Properties predicted by machine learning for real and hypothetical materials.

With ML-r²SCAN shifted to the HSE06 gap, we obtain for Fe2 O8 Pt3 (space group C2/m, monoclinic) a birefringence at 589 nm of 0.39.
With ML-r²SCAN shifted to the HSE06 gap, we obtain for N7 Sr5 Ta2 (space group P-1, triclinic) a birefringence at 589 nm of 0.188.
With ML-r²SCAN shifted to the HSE06 gap, we obtain for Sr2AcNbO6 (space group P21/c) a birefringence at 589 nm of 0.0234.
Calculations on Cs1 F24 Fr3 V4 (space group P-4m2, tetragonal) with ML-r²SCAN shifted to the HSE06 gap yield a birefringence at 589 nm of 0.0058.
Calculations on Li2Er3In3Se4S6 (space group Pm) with an ML model of an independent-particle absorption spectrum (r²SCAN+D4, shifted to HSE06's gap) yield a birefringence at 589 nm of 0.101.
Calculations on Ce3 K4 La1 S8 (space group R-3m, rhombohedral) with ML-r²SCAN+rVV10 shifted to the HSE06 gap yield a birefringence at 589 nm of 0.123.
With ML-r²SCAN+rVV10 shifted to the HSE06 gap, we obtain for Ge1 Na2 O1 S2 (space group C2/m, monoclinic) a birefringence at 589 nm of 0.232.
With ML-r²SCAN shifted to the HSE06 gap, we obtain for Cs2 Gd1 O8 Rb1 Ta2 (space group P-3m1, trigonal) a birefringence at 589 nm of 0.039.
Calculations on Cr1 F8 Sn2 Sr1 (space group P-1, triclinic) with ML-r²SCAN+U+rVV10 shifted to the HSE06 gap yield a birefringence at 589 nm of 0.091.
Calculations on Ca4 P2 S1 (space group I-42d, tetragonal) with ML-r²SCAN+rVV10 shifted to the HSE06 gap yield a birefringence at 589 nm of 0.052.
With ML-r²SCAN+U shifted to the HSE06 gap, we obtain for Mn1 Na2 O6 Pu1 (space group P2$_{1}$/c, monoclinic) a birefringence at 589 nm of 0.175.
With ML-r²SCAN+rVV10 shifted to the HSE06 gap, we obtain for MoH6 (space group Pnma) a birefringence at 589 nm of 0.35.
With ML-r²SCAN+rVV10 shifted to the HSE06 gap, we obtain for Ca1 Ce1 Fr2 S4 (space group P2/m, monoclinic) a birefringence at 589 nm of 0.229.
Calculations on C$_{14}$H$_{12}$CuS$_{4}$O$_{4}$ (space group P2$_{1}$/c, monoclinic) with ML-r²SCAN+rVV10 shifted to the HSE06 gap yield a birefringence at 589 nm of 0.40.
With ML-r²SCAN+U shifted to the HSE06 gap, we obtain for Li2 Mn1 O6 Si2 (space group P-1, triclinic) a birefringence at 589 nm of 0.0158.
Calculations on Co3 Fe3 O12 Te2 (space group R-3, rhombohedral) with ML-r²SCAN+U yield a birefringence at 589 nm of 0.060.
Calculations on As1 Cu1 O4 Sr2 (space group P2$_{1}$/c, monoclinic) with ML-r²SCAN shifted to the HSE06 gap yield a birefringence at 589 nm of 0.093.
Calculations on As1 S1 Sn1 (space group P2$_{1}$, monoclinic) with ML-r²SCAN+rVV10 shifted to the HSE06 gap yield a birefringence at 589 nm of 0.61.
With an ML model of an independent-particle absorption spectrum (r²SCAN, shifted to HSE06's gap), we obtain for Br9 Mg1 Rb3 Sn1 (space group P-31m, trigonal) a birefringence at 589 nm of 0.0158.
Calculations on Al1 As4 F19 Na2 Rb2 (space group R3m, rhombohedral) with ML-r²SCAN shifted to the HSE06 gap yield a birefringence at 589 nm of 0.0206.
With ML-r²SCAN+rVV10 shifted to the HSE06 gap, we obtain for OsBr3I (space group Cc) a birefringence at 589 nm of 1.03.
With ML-r²SCAN+rVV10 shifted to the HSE06 gap, we obtain for AsOF3 (space group Pc) a birefringence at 589 nm of 0.052.
Calculations on Ca2 Fe1 H8 Na2 (space group Pbam, orthorhombic) with ML-r²SCAN shifted to the HSE06 gap yield a birefringence at 589 nm of 0.052.
With ML-r²SCAN+U shifted to the HSE06 gap, we obtain for O14 Tl11 (space group P-1, triclinic) a birefringence at 589 nm of 0.183.
Calculations on Ag2 F8 Sn1 Sr1 (space group P2/m, monoclinic) with ML-r²SCAN shifted to the HSE06 gap yield a birefringence at 589 nm of 0.031.
With ML-r²SCAN+rVV10 shifted to the HSE06 gap, we obtain for Ag2 I6 La1 Na1 (space group R3, rhombohedral) a birefringence at 589 nm of 0.0134.
With ML-r²SCAN shifted to the HSE06 gap, we obtain for Eu1 O6 Sb1 Ti1 (space group P312, trigonal) a birefringence at 589 nm of 0.076.
With ML-r²SCAN+rVV10 shifted to the HSE06 gap, we obtain for F8 H2 K1 Np1 (space group P-1, triclinic) a birefringence at 589 nm of 0.083.
With ML-r²SCAN+rVV10 shifted to the HSE06 gap, we obtain for Ag1 Br6 Li1 Sn2 (space group R3, rhombohedral) a birefringence at 589 nm of 0.052.
With ML-r²SCAN+U shifted to the HSE06 gap, we obtain for Gd1 K4 Np3 O12 (space group C2/m, monoclinic) a birefringence at 589 nm of 0.037.
Calculations on Al1 As9 Ga2 O27 (space group Cc, monoclinic) with ML-r²SCAN shifted to the HSE06 gap yield a birefringence at 589 nm of 0.0166.
Calculations on Br6 Cl6 Li1 Na5 W1 (space group I-4m2, tetragonal) with ML-r²SCAN shifted to the HSE06 gap with spin–orbit coupling yield a birefringence at 589 nm of 0.125.